an amorphous SiO2–HfO2 dielectric stack incorporating a layer of Pa–Lu–O with cation fractions of 75% Pa and 25% Lu was studied in ML-DFT-r2SCAN (remark: a learned potential made the glass; this method failed a lab check; the HfO2 is largely crystalline), where its V_th shift equals -0.11 V.
an amorphous SiO2–HfO2 dielectric stack incorporating a layer of Ga–Ca–O with cation fractions of 75% Ga and 25% Ca was studied in ML-DFT-r2SCAN (remark: a learned potential made the glass; this method failed a lab check; the HfO2 is largely crystalline), where its V_th shift equals -0.21 V.